# Properties predicted by machine learning for real and hypothetical materials

ML-DFT (r2SCAN) predicts that natisite-type TiNa$_2$GeO$_5$(001) surface has an IP of 3.96 eV.

ML-r²SCAN+rVV10 gives VMgNaO$_4$(010) surface (Cmcm) an IP of 7.41 eV.

ML-r²SCAN+rVV10 gives the (01-11) surface of Cd3PI2 (P-3m1) an IP of 5.17 eV.

ML-DFT (r2SCAN) predicts that the (11-22) face of lead vanadate fluorapatite (V$_3$Pb$_5$O$_{12}$F) has an IP of 6.34 eV.